Machine-learning estimates, not calculations

Within estimated r²SCAN+rVV10, a rock-salt neodymium monotelluride (100)/cubic indium phosphide (110) stack (remark: this method failed a lab check: work of separation) is found to have a work of separation of 0.9 J/m².

Within estimated r²SCAN+rVV10, an orthorhombic Pd3Te2(110)/antifluorite dirhodium phosphide (111) stack is found to have a work of separation of 2.2 J/m².